# Learned estimates of DFT results for known or invented materials (not simulated directly)

With ML-DFT (r2SCAN), we obtain for monoclinic Co3AgSn5 in #12 a resistivity times mean free path along worst axis of 52 ×10⁻¹⁶ Ω m².
Calculations on tetragonal Sr2PBiN in #123 with ML-r2SCAN+rVV10 yield a resistivity times mean free path along worst axis of 63 ×10⁻¹⁶ Ω m².
Calculations on monoclinic Ba4Ni3Ga2 in #12 with ML-DFT (r2SCAN) yield a resistivity times mean free path along worst axis of 55 ×10⁻¹⁶ Ω m².
With ML-DFT (r2SCAN), we obtain for Ti2MnAl3 in P63/mmc a resistivity times mean free path along worst axis of 43 ×10⁻¹⁶ Ω m².